ML-BEEF-vdW, on RPBE's structures gives a (001)-oriented surface of In1 Mo5 P2 (#140) an adsorption energy of CO by BEEF-vdW of -1.77 eV.
ML-r²SCAN gives Nb3 Te2 (#139) a resistivity at 300 K of 35.4 μΩ cm.